1. BeMg$_2$Te$_3$ in Cc, beryllium-on-tellurium antisite (Be$_\text{Te}$): ML-r2SCAN+rVV10 with HSE06 band edges (remark: further charges may be stable) transition level ε(0/1+) measured from the VBM 1.4 eV
2. chromium heminitride (Cr$_2$N) in P$\bar{3}$1m: ML-r²SCAN shear modulus G 127 GPa
3. Nb$_3$YC$_3$ in P4$_2$/mnm, neutral missing carbon atom (v$_\text{C}$), under carbon-rich conditions: ML-r²SCAN E$_{form}$ 1.7 eV
4. H11Rh3C17IN3 in Cm: ML-r2SCAN+rVV10 formation energy per atom 0.0 eV/atom
5. GaY$_3$Se$_6$ in Cmc2$_1$, (101)-oriented surface: ML-r2SCAN+rVV10 ionization energy 5.5 eV
6. Y6MgAl2 in I4/mmm: ML-r²SCAN Drude plasma frequency 1.9 eV
7. Ir$_2$ScO$_6$ in P$\bar{3}$1m: ML-r2SCAN+U+rVV10 formation energy per atom -1.7 eV/atom
8. non-crystalline ZrO$_2$-WO$_3$-GeO$_2$-Ga$_2$O$_3$ (molar ratio 76.9:14.4:6.2:2.6): ML-r²SCAN (remark: a learned potential made the glass) low-frequency dielectric constant 20